Neural-network predictions for materials that may not exist (not first-principles results)

At the ML-r2SCAN meta-GGA level, the (10-14) RhBe4Sn3Te8 surface in No. 166 shows a surface energy of 0.24 J/m2.